Machine-learning estimates, not calculations

1. bixbyite In2O3, Lu_In-V_O complex: ML-predicted HSE06 binding energy (positive if they attract) (Fermi level at the conduction band's bottom) -0.23 eV
2. monoclinic ZrO2, Li_Zr substitutional defect and the Zn-on-Zr substitution on neighbouring sites: ML-estimated HSE06 binding energy of the complex formed via Li_Zr(+1) + Zn_Zr(0) → Li_Zr–Zn_Zr(+1) 1.17 eV
3. θ-Al2O3, nearest-neighbour pair of the Mg_Al substitutional defect and the C_Al substitutional defect: ML-predicted HSE06 binding energy for E_F pinned at mid-gap 0.81 eV
4. monoclinic Ga2O3, Zn_Ga-N_i pair: estimated HSE06 binding energy (positive if they attract) (Fermi level at the conduction band's bottom) -0.31 eV